ML estimates for possibly hypothetical materials:

[ML-r²SCANh] TaTiCaCsO6 in Pc (remark: without LO-TO splitting): highest-frequency Γ mode without LO–TO splitting = 907 cm-1
[ML-r²SCAN+U] Sr6LaFeAl6O18 in R-3 (remark: without LO-TO splitting): highest-frequency Γ mode without LO–TO splitting = 910 cm-1
[ML-r2SCAN] CdY2O4 in P42/ncm (remark: without LO-TO splitting): highest-frequency Γ mode without LO–TO splitting = 628 cm-1
[ML-r2SCAN] Cu4Fe4La3 in Immm (remark: without LO-TO splitting): highest-frequency Γ mode without LO–TO splitting = 240 cm-1